Calculated results with some random noise added

zinc-blende ZnSe, N atom occupying a Se site paired with a N atom occupying a Se site
functional: approximate HSE06
remark: the host may rearrange around N_Se–N_Se(+2)
+3/+2 level relative to the VBM: 0.12 eV